ML-r²SCAN+rVV10 predicts that Li2Tl3HIn6Se12 [Pm-3m] has a cohesive energy per atom of 3.15 eV per atom.
ML-DFT (r2SCAN) gives Ba3Mg2Al14Sn3Ru [P63/mcm] a net magnetic moment μ of 0.000 Bohr magnetons per atom.
ML-HSEsol, of the electrons alone, at long wavelengths predicts that ordered Ga$_{0.2}$In$_{0.8}$Sb [#44] has a refraction index of 3.84.
ML-DFT (r2SCAN) predicts that Y$_8$AuZn$_2$ [#12] has an E-modulus of 61 GPa.
ML-DFT (r2SCAN) gives ScMg$_9$Pd$_2$ [#141] an ε″ (interband, 0.75 eV) of 74.
ML-DFT (r2SCAN) gives Mn2Ni8Ir3Rh2Si [R3m] a magnitude of the spin polarization at the Fermi level of 10.3 %.
ML-DFT (r2SCAN) predicts that AsGaTeS [Cc] (at 300 K) has a median phonon scattering time for heat-carrying modes of 24.1 ps.
ML-DFT (r2SCAN) gives Ca$_3$PdC$_3$Sn$_2$ [#189] an ε″ (interband, 1.25 eV) of 10.3.
ML-DFT (r2SCAN) predicts that Al$_4$Pd$_{15}$Sn [#123] has an electronic DOS g(E$_F$) of 0.71 per eV per atom.
ML-DFT (r2SCAN) predicts that Y$_2$Sc$_6$Ni$_3$Au$_2$ [#187] has an elastic constant C$_{11}$ of 116 GPa.
ML-r²SCAN and r²SCAN+rVV10 predicts that CdTe [#216] has a refraction index of 2.73.
ML-DFT (r2SCAN) predicts that Y$_5$Mg$_4$Pd [#1] has a D$_{calc}$ of 4.02 g/cm³.
ML-DFT (r2SCAN) gives Hf$_3$In$_2$ [#136] a reflectance at the dip minimum of 43.3 %.
ML-r²SCAN + SOC predicts that K2Rb3Bi5Se10 [I4/m] has a spin splitting of the conduction band of 0.0 meV.
ML-DFT (r2SCAN) predicts that Sr$_2$MgAg$_7$ [#115] has a r.m.s. Fermi speed of 7.79 ×10⁵ m/s.
ML-r²SCAN+rVV10 with HSE06 band edges predicts that the rock-salt CdO(100)/tetragonal CuGaTe$_2$(110) heterojunction has a conduction band offset ΔE$_c$ (positive if lower in CuGaTe$_2$) of -1.85 eV.